Surrogate-model predictions

Calculations on a MgCu2-type ZrW2(100)/cubic SrTe(100) stack with estimated r2SCAN+rVV10 (remark: this method failed a lab check: work of separation) yield an interface separation energy of 1.34 J/m^2.